Machine-learning estimates, not calculations

CuPd(110)/MoB(112) (α-MoB structure) | estimated r²SCAN+rVV10 (remark: this method has passed no lab check, and failed one on pairs that react) | interfacial work of separation: 3.9 J/m2
Fm-3m Pt(111) on P4/mmm K2PdCl4(100) | estimated r²SCAN+rVV10 (remark: this method failed a lab check: work of separation) | interfacial work of separation: 0.4 J/m2
YSe(100) [Fm-3m]/TiAlN2(001) [P4/mmm] [rock salt (100)] stack | estimated r²SCAN+rVV10 | interfacial work of separation: 0.9 J/m2
Hf5Te4(110) [I4/m]/SnO(001) [P4/nmm] stack | estimated r²SCAN+rVV10 (remark: this method failed a lab check: work of separation) | interfacial work of separation: 0.6 J/m2